Estimates, from a fitted model

For each compound: ML-estimated mean atomic volume [Å³]; ML-estimated Debye temperature [K]; ML-estimated linear thermal expansion coefficient [10⁻⁶ K⁻¹]; ML-estimated compression modulus [GPa]
BaGeSe = 30.3, 220, 13.9, 41
LaFePO0.9F0.1 = 16.81, 360, 13.2, 100
Eu2Tb10Br15 = 30.6, 170, 19.7, 29
Ag3Sc = 17.86, 250, 17.1, 90
CsSb3 = 43.1, 120, 27.8, 12
P4O5 = 15.41, 320, 27.3, 16
BaGd2Dy2O7 = 15.23, 380, 9.9, 130
P63mc Mo2LiCs3O8 = 20.5, 210, 29.0, 25
BaAg2Te2 = 29.7, 150, 17.9, 39
BeRbCl4NF4 = 20.7, 170, 33.7, 10
RbLi7Co2O6 = 11.36, 460, 19.4, 64
TlBaSbS3 = 28.8, 170, 17.7, 26
C2/c AgF3Hg3N2 = 16.51, 160, 20.7, 59
SrGa2S4 = 23.6, 290, 12.8, 41
C8H7Cl0.8Bi0.2FNO = 11.14, 250, 28.4, 12
P3121 Al0.3Fe0.7PO4 = 12.16, 520, 7.6, 61
Y2CuTe2Cr2O14 = 12.12, 460, 6.2, 130
C6H2F2ClO = 12.57, 210, 30.9, 9
In2Ga2TaY = 20.2, 300, 12.5, 90
C2/c SrSiP2O8 = 11.64, 580, 10.1, 90
V4H12Sr3N2O10 = 9.88, 420, 17.6, 49
Ta6TbGe6 = 17.37, 370, 8.1, 170
HfPt0.95O0.05 = 17.74, 250, 8.0, 200
DyHfN = 17.33, 320, 7.4, 140